crystal  method  remark  result
CdSe(11-20) [P6_3mc]/GaP(110) [F-43m] stack  ML-r²SCAN+rVV10  this method failed a lab check  W_sep 0.60 J/m2
BSiZrOx glass (B:Si:Zr = 70:24:6)  ML-r²SCAN  a learned potential made the glass  static k value 4.07